Estimates, from a fitted model

ML-estimated energy gap [electron-volts]
Fe1.85Cu0.15O3 2.16
V1.952Cu0.048O3 0.64
FeP2Se6 1.50
NaTi2InO6 3.49
Hf1.8Ti0.2O4 4.11
In0.29Ga0.71Sb0.866As0.134 0.50
Cu11V5.9Cr0.1O26 (P-1) 1.82
Ge0.28TeBi0.72 0.17
DyTlSe2 1.49
Tl4SnTe4 0.61
Ba2.55SnSb2Zn0.45Se8 1.15
Mg3Sb1.8Bi0.2 0.58
MnC2S1.99O0.01N2 4.25
Mg0.7Ca0.3SiN2 5.15
Ag3Fe1.7Sr0.3SbO6 1.79
Li1.9K0.1Si2O5 7.95